# A fitted model's guesses for possibly hypothetical materials (not first-principles results)

crystal  method  remark  estimated optical band gap (Tauc) [eV]
amorphous Sb13As16Se58S13  ML-r²SCAN with HSE06's shift  a learned potential made the glass; this method failed a lab check  1.45
amorphous hafnium barium aluminum oxide (Hf0.61Ba0.22Al0.17O1.695)  ML-r²SCAN with HSE06's shift  a learned potential made the glass; this method failed a lab check  5.55
amorphous Ge46Zn34Ti11Ga9 oxide  ML-r²SCAN with HSE06's shift  a learned potential made the glass; this method failed a lab check  3.94
amorphous tantalum silicon hafnium oxide (Ta0.42Si0.33Hf0.25O2.21)  ML-r²SCAN with HSE06's shift  a learned potential made the glass; this method failed a lab check  5.05
amorphous Ti45Nb44Ni11 oxide  ML-r²SCAN with HSE06's shift  a learned potential made the glass; this method failed a lab check  4.04
a-Ca26.8Si21.1O18.2N33.9  ML-r²SCAN with HSE06's shift  a learned potential made the glass; this method failed a lab check  3.98
amorphous Ti36Hf36Si28 oxide  ML-r²SCAN with HSE06's shift  a learned potential made the glass; this method failed a lab check  4.37
amorphous Sb46Hf54  ML-r²SCAN with HSE06's shift  a learned potential made the glass; this method failed a lab check  2.15
amorphous zirconium tantalum silicon oxide (Zr0.7Ta0.16Si0.14O2.08)  ML-r²SCAN with HSE06's shift  a learned potential made the glass; this method failed a lab check  5.03
amorphous Si77B16La7 oxynitride with 44% N  ML-r²SCAN with HSE06's shift  a learned potential made the glass; this method failed a lab check  5.09
amorphous zirconium hafnium aluminum titanium oxide (Zr0.39Hf0.37Al0.16Ti0.08O1.92)  ML-r²SCAN with HSE06's shift  a learned potential made the glass; this method failed a lab check  4.54
amorphous Ag44Sb21Te28Se7  ML-r²SCAN with HSE06's shift  a learned potential made the glass; this method failed a lab check  0.71
a-Al28.5Sn9.8Hf4.2O31.1N26.5  ML-r²SCAN with HSE06's shift  a learned potential made the glass; this method failed a lab check  3.23
amorphous S69Ca26Al5 oxynitride with 65% N  ML-r²SCAN with HSE06's shift  a learned potential made the glass; this method failed a lab check  4.39
a-Te-Se-As-Sb (26 at.% Se, 22 at.% As and 19 at.% Sb, balance Te)  ML-r²SCAN with HSE06's shift  a learned potential made the glass; this method failed a lab check  0.92
amorphous zirconium scandium hafnium oxide (Zr0.39Sc0.32Hf0.29O1.84)  ML-r²SCAN with HSE06's shift  a learned potential made the glass; this method failed a lab check  5.23